Surrogate-model predictions

Compound & Functional & Remark & Result \\
\hline
P6_3/mmc Be(0001) deposited on I-42d CuAlS2(103) & ML-estimated r2SCAN+rVV10 & this method failed a lab check: work of separation & ideal work of separation (W_sep) 1.3 J m-2 \\
P6_3/mmc Ti2AlN(0001) deposited on Fd-3m Ti2C(111) & ML-estimated r2SCAN+rVV10 & - & ideal work of separation (W_sep) 5.5 J m-2 \\
Pm-3m YZn(100) deposited on Pm-3m MgPd(100) & ML-estimated r2SCAN+rVV10 & - & ideal work of separation (W_sep) 3.6 J m-2 \\
P6/mmm VB2(10-12) on Fm-3m Co(111) & ML-estimated r2SCAN+rVV10 & - & ideal work of separation (W_sep) 4.2 J m-2 \\
I41/amd YSi2(001) on P63/mmc NiSb(10-11) & ML-estimated r2SCAN+rVV10 & - & ideal work of separation (W_sep) 2.8 J m-2 \\
R-3 Pd20Te7(11-20) deposited on Pm-3m MgAg(110) & ML-estimated r2SCAN+rVV10 & - & ideal work of separation (W_sep) 2.3 J m-2 \\
F-43m ZnSe(110) deposited on Pnma K2SO4(100) & ML-estimated r2SCAN+rVV10 & - & ideal work of separation (W_sep) 0.3 J m-2 \\
Im-3m Li(111) deposited on F-43m SiC(110) & ML-estimated r2SCAN+rVV10 & this method failed a lab check: work of separation & ideal work of separation (W_sep) 2.8 J m-2 \\
Pna2_1 MgSiN2(010) deposited on Pm-3m K3AuO(100) & ML-estimated r2SCAN+rVV10 & - & ideal work of separation (W_sep) 0.7 J m-2 \\
Imma BaAg2(011) on P63/mmc Ta2AlC(0001) & ML-estimated r2SCAN+rVV10 & - & ideal work of separation (W_sep) 2.1 J m-2 \\
Al3Sc(111)/scheelite-type LiYF4(101) interface & ML-estimated r2SCAN+rVV10 & this method failed a lab check: a work of adhesion's change between two substrates & separation work 0.5 J m-2 \\
Fm-3m Cu(111) on I4/mmm ZrAl3(001) & ML-estimated r2SCAN+rVV10 & - & ideal work of separation (W_sep) 3.3 J m-2 \\
I4/m Hf5Te4(110) deposited on R-3 CaPdF6(01-12) & ML-estimated r2SCAN+rVV10 & this method failed a lab check: work of separation & ideal work of separation (W_sep) 3 J m-2 \\
Pmmn CuTe(001) deposited on Pnma MoGe2(001) & ML-estimated r2SCAN+rVV10 & - & ideal work of separation (W_sep) 1.1 J m-2 \\
I-4 Cu2ZnSnS4(100) deposited on P4/nmm WO3(001) & ML-estimated r2SCAN+rVV10 & - & ideal work of separation (W_sep) 0.4 J m-2 \\
P6/mmm TiB2(10-12) deposited on Ibam SiSe2(010) & ML-estimated r2SCAN+rVV10 & this method failed a lab check: work of separation & ideal work of separation (W_sep) 2.2 J m-2 \\
Fm-3m Mg2Sn(111) deposited on Amm2 BaTiO3(100) & ML-estimated r2SCAN+rVV10 & - & ideal work of separation (W_sep) 1.4 J m-2 \\
Pm-3m LaCd(110) deposited on P6_3/mmc InGaO3(11-20) & ML-estimated r2SCAN+rVV10 & this method failed a lab check: work of separation & ideal work of separation (W_sep) 2.8 J m-2 \\
P-62m CaP(10-10) on I-42d CuGaSe2(110) & ML-estimated r2SCAN+rVV10 & - & ideal work of separation (W_sep) 1.2 J m-2 \\
Pmmn Ag3Sn(021) deposited on Pmmn TaNi3(010) & ML-estimated r2SCAN+rVV10 & - & ideal work of separation (W_sep) 3.2 J m-2 \\
Fd-3m LaMg2(100) deposited on Fm-3m YSe(100) & ML-estimated r2SCAN+rVV10 & - & ideal work of separation (W_sep) 1 J m-2 \\
P2_1/c Co2Al9(001) deposited on Imma BaAg2(112) & ML-estimated r2SCAN+rVV10 & - & ideal work of separation (W_sep) 1.9 J m-2 \\
Im-3m Li(100) deposited on Pm-3m Pd3Sn(100) & ML-estimated r2SCAN+rVV10 & - & ideal work of separation (W_sep) 2.8 J m-2 \\
Pm-3m Ti3InN(110) deposited on Pm-3m YbIn(100) & ML-estimated r2SCAN+rVV10 & - & ideal work of separation (W_sep) 3 J m-2 \\
Pm-3m Ba3SnO(110) deposited on Pm-3m TmTl(100) & ML-estimated r2SCAN+rVV10 & - & ideal work of separation (W_sep) 1.2 J m-2 \\
P-6m2 MoP(10-10) deposited on F-43m SiC(100) & ML-estimated r2SCAN+rVV10 & this method failed a lab check: work of separation & ideal work of separation (W_sep) 3.3 J m-2 \\
Pm-3m ScRh3(111) deposited on Fm-3m Cu(111) & ML-estimated r2SCAN+rVV10 & - & ideal work of separation (W_sep) 3.6 J m-2 \\
Cmcm ScGe(111) deposited on Pnnm Pd2B(010) & ML-estimated r2SCAN+rVV10 & - & ideal work of separation (W_sep) 2.4 J m-2 \\
Pm-3m ThTe(110) deposited on Fd-3m ZrW2(110) & ML-estimated r2SCAN+rVV10 & - & ideal work of separation (W_sep) 3.1 J m-2 \\
P63/mmc Be(0001) on Pm-3n V3Sb(100) & ML-estimated r2SCAN+rVV10 & - & ideal work of separation (W_sep) 3 J m-2 \\
R-3 Mo3Te4(10-11) deposited on I222 Ag2BaSnS4(001) & ML-estimated r2SCAN+rVV10 & this method failed a lab check: work of separation & ideal work of separation (W_sep) 0.6 J m-2 \\
Fm-3m Pt(100) deposited on Pm-3m BaMoO3(111) & ML-estimated r2SCAN+rVV10 & - & ideal work of separation (W_sep) 4.1 J m-2 \\